Estimates, from a fitted model

For each compound: ML-estimated bandgap [eV]; ML-estimated Young's modulus [GPa]; ML-estimated volume per atom [Å³]; ML-estimated enthalpy of formation from the elements [eV/atom]
Ag4TiS3.88Se0.12 1.6, 36.1, 21, -0.55
Rb2Hg3Si2Se8 2.2, 28.5, 29, -0.68
Si2.75Pt0.25N3.71O0.22 [Fd-3m] 3.9, 318, 10.9, -1.2
Sm0.98Y0.02TaO4 4.9, 186, 12.8, -3.5
Mn0.9Na0.1O 3.4, 134, 11.2, -2.0
Pb0.73Sr0.27ZrO3 3.7, 169, 14.2, -2.9
Ga2Fe3NiO7 2.2, 161, 10.4, -1.7
Na2Ge5Hg3Se3S8 2.4, 34.2, 24, -0.50
Ca0.95Sr0.05Mo2Mn2O11 1.8, 91, 13.7, -2.2
S4I3 2.0, 13.7, 33, -0.01
Hf3Hg2Se6O20 4.2, 58, 15.2, -1.7
Zn2HgSe3 1.2, 61, 24, -0.63
Cs2Mg0.04Zn0.96GeO4 4.7, 57, 19.0, -2.0
Al2PdNiO6 [R-3] 2.2, 278, 9.4, -2.2
Dy2SnTe5 0.29, 61, 30, -1.1
Ga1.8In0.2Te3 1.1, 41.5, 32, -0.52
Ti(NCO)2 2.9, 40.3, 13.8, -1.1
Mg0.54Mn0.46GeN2 2.8, 204, 12.0, -0.61
Ge0.95Si0.05Te 0.68, 52, 27, -0.21
Bi3Cl0.92Br0.08O4 2.9, 55, 18.7, -1.3
CaEr0.4La1.6S4 2.6, 82, 24, -2.4
W2SI2 1.3, 38.2, 27, -0.39
Sr5Sb3F 1.2, 62, 31, -1.7
AgInS4Si [Pnma] 2.8, 47.1, 23, -0.69